Surrogate-model predictions

crystal; space group; case; theory; remark; result
cubic Y2O3; Ia-3; one Ti atom in place of a host Y atom immediately neighbouring Ga on the Y sublattice; estimated HSE06; -; energy gain upon Ga_Y(0) + Ti_Y(0) → Ga_Y–Ti_Y(0) 0.29 eV
C; Fd-3m; Bi on C's site next to O on C's site; estimated HSE06; shallow levels aren't counted; thermodynamic charge transition level (+1/0) from the valence band 2.57 eV
rutile GeO2; -; C on interstitial sites [0]; ML-HSE06; -; migration enthalpy 1.82 eV
ZrO2; -; 0 state of the Ta interstitial, monoclinic; ML-estimated r2SCAN; -; long-range migration barrier 2.61 eV